These notes report only estimates from a machine-learned model of what the named methods would give, not calculations or measurements. Some random noise has been added.

Density functional theory with ML-estimated hybrid DFT (HSE06) puts the stepwise interstitial binding energy for diamond cubic Si (Fd-3m) containing one Na atom in an interstitial position attached to a vacancy with two B on neighbouring lattice sites (remark: all defects neutral) at about 3.2 eV.
The table lists the ML-estimated hybrid DFT (HSE06) binding energy E$_b$ (neutral defects, > 0 is attractive) for interstitial Na next to interstitial Ti in diamond-cubic Ge (Fd-3m) as 1.1 eV.
System: Ca_{Ge}–W_{i} in zinc-blende Si0.5Ge0.5 (chemically ordered alloy); functional: ML-estimated hybrid DFT (HSE06); binding energy (positive if they attract) (between neutral defects): 2.2 eV.
The attachment energy (one extra neutral interstitial joining a neutral cluster, positive if bound) that ML-estimated hybrid DFT (HSE06) assigns to the vanadium interstitial trapped by a vacant site bordered by two Zn in substitutional positions in Ge is about 2.3 eV.
In the case of the Al interstitial added to a vacancy decorated with four N on adjacent substitutional sites in diamond cubic Si (No. 227) (remark: all defects neutral), the binding energy of the added interstitial from ML-estimated hybrid DFT (HSE06) is about 1.38 eV.
